Surrogate-model predictions (not simulated directly)

rhombohedral ordered Zr0.75Ti0.25C(0001) in R-3m, no. 166 by ML-DFT (r2SCAN) -> surface energy 3.21 J m⁻²
rhombohedral KLaS2(0001) in R-3m, no. 166 by ML-r²SCAN+rVV10 -> surface energy 0.56 J m⁻²
monoclinic CaZnF4(11-1) in P21/c, no. 14 by ML-DFT (r2SCAN) -> surface energy 0.52 J m⁻²
CoIr3 in P63/mmc, (10-10) surface by ML-DFT (r2SCAN) -> surface energy 2.42 J m⁻²